Rough figures, taken from calculations and perturbed at random.

According to approximate DFT (r2SCAN), the segregation energy at the deepest site for C solute in Ru at 400 K equals -2.07 eV.
Approximate DFT (r2SCAN) puts the segregation energy at the deepest site for vanadium in Ni at 850 K at -0.54 eV.
The short answer is that the approximate DFT (r2SCAN) segregation energy at the deepest site for C in Mo at 500 K is -2.93 eV.
With exchange and correlation described by approximate DFT (r2SCAN), the segregation energy at the deepest site for F solute in Cu at 450 K is -1.41 eV.
The approximate DFT (r2SCAN) result for the segregation energy at the deepest site of Pd in Rh at 450 K is -0.53 eV.
In the approximate DFT (r2SCAN) description of B in an hcp Co matrix (T = 500 K), the segregation energy at the deepest site is -1.2 eV.
Modelling Pt solute in Ru at 900 K with approximate DFT (r2SCAN), one finds that the segregation energy at the deepest site is about -0.65 eV.
For the segregation energy at the deepest site for Cd in Al at 500 K, the approximate DFT (r2SCAN) value is -0.42 eV.
For the segregation energy at the deepest site of Si in Ir at 550 K, approximate DFT (r2SCAN) yields -1.44 eV.
For the segregation energy at the deepest site for Sb in Ru at 500 K, the approximate DFT (r2SCAN) value is about -1.12 eV.
